Estimates from a network trained on simulations for known or invented materials (not simulated directly).

BaW4O16As2 in I-42m, tetragonal, V_O defect by ML-r²SCAN with HSE06 band edges (remark: further charges may be stable) -> transition level above valence band (+1/0) 1.8 eV
CdGeP2 in I-42d, tetragonal, Pd_Ge defect by ML-r²SCAN with HSE06 band edges (remark: further charges may be stable) -> transition level above valence band (+1/0) 0.3 eV
Bi4O7 in P-1, triclinic, F_O defect by ML-r²SCAN with HSE06 band edges (remark: further charges may be stable) -> transition level above valence band (+1/0) 1.8 eV
BeLiAs in P4/nmm, tetragonal, Mo_As defect by ML-r²SCAN with HSE06 band edges (remark: further charges may be stable) -> transition level above valence band (+1/0) 0.4 eV
ordered Sr0.8Ca0.2O in I4/m, tetragonal, La_Ca defect by ML-r²SCAN with HSE06 band edges (remark: further charges may be stable) -> transition level above valence band (+1/0) 4.9 eV
CdAs2 in I4122, O on As's site by ML-hybrid DFT (HSE06) (remark: further charges may be stable) -> transition level above valence band (+1/0) 0.9 eV
Pt2SiS6 in C2/m, monoclinic, V_Si defect by ML-r²SCAN+rVV10 with HSE06 band edges (remark: further charges may be stable) -> transition level above valence band (+1/0) 0.4 eV
Nb3AgO8 in Ibam, orthorhombic, Zr_Nb defect by ML-r²SCAN with HSE06 band edges (remark: further charges may be stable) -> transition level above valence band (+1/0) 0.5 eV
Y2O3 in P-3m1, trigonal, La_Y defect by ML-hybrid DFT (HSE06) (remark: further charges may be stable) -> transition level above valence band (+1/0) 0.4 eV
CaCd2As2O8 in I-4m2, tetragonal, Te_As defect by ML-hybrid DFT (HSE06) (remark: further charges may be stable) -> transition level above valence band (+1/0) 3.6 eV
Mg2Ti3O8 in P63mc, interstitial H by ML-hybrid DFT (HSE06) (remark: further charges may be stable) -> transition level above valence band (+1/0) 3.8 eV
Al4BaO7 in Pmn21, orthorhombic, Pd_Al defect by ML-r²SCAN with HSE06 band edges (remark: further charges may be stable) -> transition level above valence band (+1/0) 1.8 eV